# Approximate values from a learned model for possibly hypothetical materials (not calculations)

CH8BNaN2O [C2/c]
functional: ML-r²SCAN+rVV10 shifted to the HSE06 gap
direct absorption at 589 nm: 0.0 per μm